Surrogate-model predictions

crystal & method & remark & result \\
\hline
fcc Ni(100)/tetragonal Nb$_3$Si$_2$(100) stack & ML-r²SCAN+rVV10 & - & separation work 4.8 J m⁻² \\
tetragonal TiAlN$_2$(001) [rock salt (100)]/tetragonal Hf$_2$Si(211) stack & ML-r²SCAN+rVV10 & - & separation work 2.8 J m⁻² \\
tetragonal MnPd(101)/orthorhombic SrSn(001) stack & ML-r²SCAN+rVV10 & - & separation work 1.8 J m⁻² \\
kagome CoSn(10$\bar{1}$0)/tetragonal ThOSe(001) stack & ML-r²SCAN+rVV10 & this method failed a lab check: work of separation & separation work 1.1 J m⁻² \\
hexagonal C(0001)/tetragonal V$_8$N(100) stack & ML-r²SCAN+rVV10 & - & separation work 1.8 J m⁻² \\
B$_{27}$-TiB(001)/cubic Cs$_2$GeF$_6$(110) stack & ML-r²SCAN+rVV10 & this method failed a lab check: work of separation & separation work 0.9 J m⁻² \\
cubic LaRh$_2$(110)/cubic MgPd(110) stack & ML-r²SCAN+rVV10 & - & separation work 2.6 J m⁻² \\
Fm-3m Cu(111) on C2/m Sr2Ru3O10(100) & ML-r²SCAN+rVV10 & - & separation work 1.5 J m⁻² \\
I-43d Cu15Si4(100) on Pm-3m RbCaF3(100) & ML-r²SCAN+rVV10 & this method failed a lab check: work of separation & separation work 0.6 J m⁻² \\
ilmenite-type CaSnO$_3$(01$\bar{1}$2)/monoclinic SrAl$_4$O$_7$(100) stack & ML-r²SCAN+rVV10 & - & separation work 1 J m⁻² \\
I4/mmm Gd2BiO2(001) on Fm-3m Pd(111) & ML-r²SCAN+rVV10 & - & separation work 3.8 J m⁻² \\
NbSi$_2$(0001)–Cr(110) interface & ML-r²SCAN+rVV10 & this method has passed no lab check, and failed one on pairs that react & ideal work of separation (W$_{sep}$) 4.4 J m⁻² \\
Pm-3m CuAu3(100) on P4/nmm CaHBr(001) & ML-r²SCAN+rVV10 & this method failed a lab check: work of separation & separation work 0.4 J m⁻² \\
Fm-3m Ir(110) on P-1 HfZrO4(001) [baddeleyite (001)] & ML-r²SCAN+rVV10 & this method failed a lab check: work of separation & separation work 2 J m⁻² \\
tetragonal V$_3$B$_2$(110)/cubic BeS(110) stack & ML-r²SCAN+rVV10 & this method failed a lab check: work of separation & separation work 2.5 J m⁻² \\
Fd-3m Si(110) on P63/mmc WS2(0001) & ML-r²SCAN+rVV10 & - & separation work 0.3 J m⁻² \\
P4/mbm V3B2(100) on Fm-3m Co2MnGa(110) & ML-r²SCAN+rVV10 & - & separation work 4.9 J m⁻² \\
CsCl-type LiTl(111)/fcc Rh(111) stack & ML-r²SCAN+rVV10 & - & separation work 2.7 J m⁻² \\
zinc-blende AlSb(111)A/hexagonal MoS$_2$(0001) stack & ML-r²SCAN+rVV10 & - & separation work 0.3 J m⁻² \\
fcc Au(100)/hexagonal La(0001) stack & ML-r²SCAN+rVV10 & - & separation work 3.2 J m⁻² \\
P63/mmc MnAs(10-10) on Fm-3m DyH2(111) & ML-r²SCAN+rVV10 & - & separation work 1.5 J m⁻² \\
hexagonal YB$_2$(10$\bar{1}$0)/orthorhombic Ca$_3$AsN(110) stack & ML-r²SCAN+rVV10 & this method failed a lab check: work of separation & separation work 2.3 J m⁻² \\
Fddd TiGe2(001) on Fm-3m NiSi2(111) & ML-r²SCAN+rVV10 & - & separation work 2.1 J m⁻² \\
Cr(110) on NaTaO3(010) (orthorhombic perovskite structure) & ML-r²SCAN+rVV10 & this method failed a lab check: a work of adhesion's change between two substrates & ideal work of separation (W$_{sep}$) 0.8 J m⁻² \\